Surrogate-model predictions for known or invented materials:

CaIr₂O₄ (Fd-3m), temperature: 300 / ML-DFT (r2SCAN) / mean lattice thermal conductivity with one isotope of each element at 300 K by the Boltzmann equation in r2SCAN 12.5 W/(m K)
Cs4Sn2Ge3As8 (P-1) / ML-r²SCAN+rVV10 (remark: without LO-TO splitting) / highest zone-center phonon frequency 289 cm-1
TbPO₄(110) (I4₁/amd)/CaSnF₆(11-20) (R-3) / ML-r²SCAN+rVV10 with HSE06 band edges (remark: 4f levels left out) / valence offset (film less substrate) 2.79 eV
BaK₂SnS₄(010) surface (I222) / ML-DFT (r2SCAN) / ionization energy 5.41 eV
CaTiCu₂Pd₂F₁₈ (Cm) / ML-hybrid DFT (HSE06) / electronic permittivity 2.67
TaCoAs (Pnma), Co_Ta + Ta_Co antisite pair, charge: 0 / ML-DFT (r2SCAN) / energy to exchange two nearby atoms 2.05 eV
Cd₂ZrO₄(100) surface (Pnma) / ML-r²SCAN+rVV10 / ionization energy 5.98 eV
In₀.₆₂₅Ga₀.₃₇₅As₀.₃₁₂₅Sb₀.₆₈₇₅/InAlAs (43.75% In) grown on InP(001) / ML-HSE06 with spin–orbit coupling (remark: this method failed a lab check) / hole barrier from the first layer into the second 1.10 eV
ordered Zr₀.₈Hf₀.₂C(20-1) surface (C2/m) / ML-DFT (r2SCAN) / work function 3.93 eV
CsPaAs₂(10-14) surface (R-3m) / ML-r²SCAN+rVV10 / ionization energy 3.60 eV
Sc4Zn3Al (R-3m), (21-37) surface / ML-DFT (r2SCAN) / work function 3.57 eV
Nd₂AlO₃N (C2), carriers: electrons / ML-HSE06 with spin-orbit coupling where it matters, over all directions / mean electron effective mass 0.62 m_e